BiIn₃O₆ (Pcca) by ML-r2SCAN meta-GGA => cell volume per atom 14.1 A^3/atom